Predictions of a model fitted to DFT for materials that may not exist.

When the CaCdGa<sub>4</sub>Se<sub>4</sub>S<sub>4</sub>(310) surface [F-43m, no. 216] is calculated with ML-r2SCAN+rVV10, the surface formation energy is 0.48 J m⁻².
We ran ML-DFT-HSE06 on F at the O position (F<sub>O</sub>) in ZnSc<sub>2</sub>O<sub>4</sub> spinel (remark: further charges may be stable) and found that its transition level ε(+/0) measured from the VBM is 4.88 eV.
When tetragonal RuO<sub>2</sub> (110) on hexagonal Ti<sub>2</sub>GaN (0001) is calculated with ML-r2SCAN+rVV10 (remark: this method failed a lab check), the work of separation W<sub>sep</sub> is 6.02 J m⁻².
When F at the O position (F<sub>O</sub>) in C<sub>14</sub>H<sub>20</sub>N<sub>2</sub>O<sub>3</sub> [C2, no. 5] (defect formation energy minimized over growth conditions) is calculated with ML-r2SCAN with HSE06 band edges (remark: further charges may be stable), the defect formation energy at mid-gap is 1.77 eV.
When 1L-α-In<sub>2</sub>Se<sub>3</sub> (octahedral In down) contacted by Ru (0001) is calculated with ML-r2SCAN+rVV10 with HSE06 band edges (remark: this method failed a lab check), the Schottky barrier to the conduction band is -0.34 eV.
We ran ML-r2SCAN+rVV10 with HSE06 band edges on tetragonal WSi<sub>2</sub> (001) on a cubic RuSi (100) substrate (remark: this method failed a lab check) and found that its Schottky barrier to the conduction band is 0.41 eV.
When a (001) slab of potassium tungstate (K<sub>2</sub>WO<sub>4</sub>) [C2/m, no. 12] is calculated with ML-r2SCAN+rVV10, the IP is 6.95 eV.
We ran ML-r2SCAN+U and HSE06 on AcMnF<sub>7</sub> [P2<sub>1</sub>/c, no. 14] and found that its ε(0) is 7.4.
When Si<sub>21.6</sub>La<sub>12</sub>Y<sub>6.4</sub>O<sub>38.4</sub>N<sub>21.6</sub> glass is calculated with ML-DFT-r2SCAN (remark: a learned potential made the glass), the predicted electronic gap counting tail states is 3.24 eV.
When the La<sub>5</sub>Ag<sub>2</sub>Bi<sub>5</sub>(01-14) surface [P-3m1, no. 164] is calculated with ML-RPBE, the DFT (RPBE) adsorption energy for H* is -0.38 eV.
We ran ML-HSE06 + SOC on the junction between Hg<sub>0.1875</sub>Zn<sub>0.8125</sub>S<sub>0.75</sub>Te<sub>0.25</sub> and GaSb<sub>0.3125</sub>P<sub>0.6875</sub> grown on In<sub>0.8125</sub>Al<sub>0.1875</sub>P(001) (remark: this method failed a lab check) and found that its band offset VBM(first layer) − VBM(second layer) is -0.75 eV.
When the interface between Ca (111) and GaN (10−10) (wurtzite structure) is calculated with ML-r2SCAN+rVV10 with HSE06 band edges, the Schottky barrier to the conduction band is 1.13 eV.
We ran ML-r2SCAN+rVV10 on the CaInSnH(11-20) surface [P3m1, no. 156] and found that its IP is 4.23 eV.
We ran ML-r2SCAN+rVV10 with HSE06 band edges on the interface between Sb (0001) and Zr-terminated SrZrO<sub>3</sub> (101) (orthorhombic perovskite structure) and found that its Schottky barrier to the conduction band is 2.84 eV.
We ran ML-r2SCAN+rVV10 on hexagonal AlB<sub>2</sub> (10-12) on hexagonal BaAl<sub>2</sub>O<sub>4</sub> (0001), coincidence cell 2 (remark: this method failed a lab check) and found that its work of separation W<sub>sep</sub> is 1.87 J m⁻².
We ran ML-DFT-r2SCAN on W<sub>2</sub>As<sub>3</sub> [C2/m, no. 12] and found that its free-carrier plasma frequency is 2.36 eV.